Every entry in this file is a machine-learned estimate of what the listed functional would return, not a calculated or measured result. Some random noise has been added.

Here the pairing energy (isolated neutral defects minus neutral pair, positive if bound) for a single Nb atom replacing Ge and the Cu-on-Ge substitution in adjacent positions in the SiGe, ordered as zinc blende (the real alloy is random) lattice is given by ML-estimated HSE06 as 1.6 eV.
ML-estimated HSE06 predicts the sequential binding energy (energy with which the preformed neutral cluster holds one further neutral interstitial) for Ge (Fd-3m) containing Mo at an interstitial site attached to the vacancy-centred C4V cluster to be 4.1 eV.
ML-estimated HSE06 defect-pair binding energy (all species neutral, positive for attraction) for a defect pair in Si with Ga occupying one Si site next to substitutional Sr on the Si site: 0.87 eV.
For interstitial Ni held at a vacancy whose nearest neighbours include two As in germanium, we find the ML-estimated HSE06 interstitial trapping energy (energy before capture minus energy after, neutral charge states throughout) to be 3.5 eV.
The entry for the complex formed when one C atom in an interstitial position joins the Be4V complex in Ge (Fd-3m) records the ML-estimated HSE06 incremental binding energy (separate cluster and interstitial minus the combined complex, all neutral) as 3.71 eV.
